MgRuS₂ (space group P-3m1), thulium at the ruthenium position (Tm_Ru) by ML-r2SCAN+rVV10 with HSE06 band edges (remark: further charges may be stable; 4f levels left out) -> acceptor ionization energy (0/-) 1.49 eV